Every entry in this file is a machine-learned estimate of what the listed functional would return, not a calculated or measured result. Some random noise has been added.

The estimated r2SCAN+rVV10 data give the interfacial work of separation (both surfaces relaxed, impurity retained by the one that binds it more strongly) for Nb(110) on scheelite-type LiYF4(101) with H at 0.25 monolayer coverage where the two meet (remark: this method failed a lab check: a work of adhesion's change between two substrates) as about 0.8 J/m².
System: MgGa2O4(001) (spinel structure) covered first with H at a dose of 9.4e14 cm^-2 and then with Co(0001) (remark: not checked against measurements); functional: estimated r2SCAN; film-substrate work of separation (including relaxation, with the impurity remaining on the surface where it is more stable): 0.3 J/m².
For the Co(0001)/CaF2(111) (fluorite structure) interface with 0.71 ML of C (remark: this method failed a lab check: a work of adhesion's change between two substrates), estimated r2SCAN+rVV10 gives the film-substrate work of separation (including relaxation, with the impurity remaining on the surface where it is more stable) as 0.5 J/m2.
Q: What is the estimated r2SCAN+rVV10 relaxed interfacial work of separation for Na(110) on rock salt-type BaO(001) with C at 8.2 atoms per nm² trapped beneath the film (remark: this method failed a lab check: a work of adhesion's change between two substrates)? A: about 0.7 J/m².
The estimated r2SCAN+rVV10 result for the work of separation after relaxation of the TiAl(101)/delafossite-type PtCoO2(01-12) boundary decorated with 11.6 atoms/nm² of H (remark: this method has passed no lab check, and failed one on pairs that react) is 2.0 J/m2.
Result for Ir(111) on rock salt-type TiN(110) with S at 11.1 atoms per nm² between them (remark: not checked against measurements), estimated r2SCAN level, work of separation (relaxed, with the impurity staying on whichever surface gives the lower energy): 1.6 J/m².
Q: What is the estimated r2SCAN+rVV10 impurity-modified work of separation for TiN(001) (rock salt structure) covered first with B at a dose of 4.7e14 cm^-2 and then with W(110) (remark: this method has passed no lab check, and failed one on pairs that react)? A: 3.2 J/m².
Method: estimated r2SCAN; property: work of separation; structure: Ni(001) on Al2O3(11-20) (corundum structure) with Al at 3/4 monolayer coverage between them (remark: not checked against measurements); value: 1.6 J/m².
Based on estimated r2SCAN, the relaxed work of adhesion for the TiN(001)/HfSi(111) (FeB structure) stack with B impurities at 6.2e14 cm⁻² between the layers (remark: not checked against measurements) is estimated at about 1.9 J/m2.
The relaxed work of separation for the Re(0001)/WO3(010) (monoclinic tungsten trioxide structure) interface with Cl at an areal density of 2.7 nm^-2 (remark: not checked against measurements), according to estimated r2SCAN, is about 0.67 J/m2.
